Neural-network predictions for possibly hypothetical materials (not simulated directly)

Task: estimate the ML-HSE06 result for the (100) surface of KLiCuSi4O10 [P-1] (from the bulk band edges).
Answer: EA 2.9 eV

Task: estimate the ML-HSE06 result for the (101) NaInSe2 surface [I-42d] (from the bulk band edges).
Answer: EA 3.4 eV

Q: What does ML-HSE06 give for the (001) NaPtFeO4 surface [Imma] (from the bulk band edges)?
A: The EA is 3.0 eV.

Task: estimate the ML-r2SCAN+rVV10 result for the (201) Sr2SiTe2Se2 surface [P2221] (from the bulk band edges).
Answer: EA 2.9 eV

Task: estimate the ML-HSE06 result for the (110) N2VO5 surface [C2/c] (from the bulk band edges).
Answer: EA 4.7 eV

Q: What does ML-HSE06 give for the (301) Sr8Bi4OCl2 surface [I4/mmm] (from the bulk band edges)?
A: The EA is 1.8 eV.

Q: What does ML-HSE06 give for the (01-2) Na2Cu3(SO3)4 surface [P-1] (from the bulk band edges)?
A: The EA is 4.3 eV.

Task: estimate the ML-r2SCAN+rVV10 result for the (001) surface of K3Bi2Br9 [P4122] (from the bulk band edges).
Answer: EA 3.5 eV

Q: What does ML-r2SCAN give for the (213) La2ReO5 surface [I4/m] (from the bulk band edges)?
A: The EA is 3.6 eV.

Task: estimate the ML-HSE06 result for the (20-1) ZrTi2O6 surface [C2/c] (from the bulk band edges).
Answer: EA 3.9 eV

Task: estimate the ML-HSE06 result for the (0001) surface of CsNdSe2 [R-3m] (from the bulk band edges) (remark: 4f levels left out).
Answer: EA -0.3 eV

Q: What does ML-r2SCAN give for the (0001) surface of Sn3Pb3I4Br4 [P3m1] (from the bulk band edges)?
A: The EA is 4.3 eV.

Task: estimate the ML-HSE06 result for the (131) ordered Ba0.25Sr0.75O surface [Cmmm] (from the bulk band edges).
Answer: EA 0.1 eV

Task: estimate the ML-HSE06 result for the (001) facet of arsenic pentoxide (As2O5) [P21/c] (from the bulk band edges).
Answer: EA 7.0 eV

Q: What does ML-r2SCAN+U give for the (110) TlMnO2 surface [P-1] (from the bulk band edges)?
A: The EA is 3.4 eV.

Q: What does ML-r2SCAN give for the (11-20) CaSn3O4 surface [P-62c] (from the bulk band edges)?
A: The EA is 3.0 eV.

Task: estimate the ML-HSE06 result for the (112) TlAlP2 surface [I-42d] (from the bulk band edges).
Answer: EA 3.8 eV

Task: estimate the ML-HSE06 result for the (11-20) Ca10Al14Ir2O37 surface [R-3m] (from the bulk band edges).
Answer: EA 3.6 eV

Q: What does ML-HSE06 give for the (131) K4Zn4CdHgS8 surface [C2/m] (from the bulk band edges)?
A: The EA is 2.7 eV.

Q: What does ML-r2SCAN+U give for the (100) BaDy2CoO5 surface [Immm] (from the bulk band edges) (remark: 4f levels left out)?
A: The EA is 1.2 eV.

Task: estimate the ML-r2SCAN result for the (110) B2MoO6 surface [P42/mnm] (from the bulk band edges).
Answer: EA 6.7 eV

Q: What does ML-r2SCAN give for the (10-1) LaSnF7 surface [P21/c] (from the bulk band edges)?
A: The EA is 3.8 eV.

Q: What does ML-r2SCAN give for the (001) facet of magnesium selenate (MgSeO4) [C2/c] (from the bulk band edges)?
A: The EA is 4.9 eV.

Task: estimate the ML-HSE06 result for the (100) facet of vanadium sesquioxide (V2O3) [Pnma] (from the bulk band edges).
Answer: EA 3.3 eV